Neural-network predictions

Calculations on silicon replacing gallium (Si(Ga)) in GaMg2AgTe4 (I-42m) with ML-r²SCAN+rVV10 with HSE06 band edges (remark: further charges may be stable) yield a donor level (+1/0) above E_v of 1.64 eV. Calculations on a tellurium-on-zinc antisite (Te(Zn)) in Cd5Zn15Te16Se4 (Cmm2) with ML-HSE06 (remark: further charges may be stable) yield a donor level (+1/0) above E_v of 0.37 eV. Calculations on terbium replacing magnesium (Tb(Mg)) in ordered Mg0.75Hg0.25S (P-43m) with ML-HSE06 (remark: further charges may be stable; 4f levels left out) yield a donor level (+1/0) above E_v of 2.90 eV. Calculations on aluminum replacing zinc (Al(Zn)) in ordered ZnSe0.2S0.8 (I-4m2) with ML-HSE06 (remark: further charges may be stable) yield a donor level (+1/0) above E_v of 3.06 eV.